Within ML-r2SCAN+rVV10, Fd-3m La2Zr2O7(110) with a Pm-3m YB6(111) overlayer is found to have a minimum distance across the interface d_min of 1.51 Å.
Pm-3m Pd3Sn(100) with a Cmcm TaB(111) overlayer was studied in ML-r2SCAN+rVV10, where its minimum distance across the interface d_min equals 2.12 Å.